# Machine-learning estimates for real and hypothetical materials (not first-principles results)

With ML-r²SCAN, we obtain for MgCu5In7 (No. 44) a mean imaginary dielectric constant ε₂ due to interband transitions at wavelengths of 800 to 2500 nm of 81.9.
With ML-r²SCAN, we obtain for Pd4Cu3In (No. 139) a cell volume per atom of 14.2 Å3/atom.